Values estimated by a neural network.

Within ML-r2SCAN+rVV10, a-Se82Te13Si5 (remark: a learned potential made the glass) is found to have a Young's modulus of 12.9 GPa.